Surrogate-model predictions

According to ML-predicted r²SCAN+rVV10, a Cu<sub>2</sub>SnTe<sub>3</sub>(010)/Ti<sub>2</sub>N(210) junction has a work per unit area to separate the interface into two free surfaces of 2.07 J/m2.
At the ML-predicted r²SCAN+rVV10 level, Fddd TiGe2(010) on F-43m InP(110) (remark: this method failed a lab check: work of separation) shows a work per unit area to separate the interface into two free surfaces of 1.19 J/m2.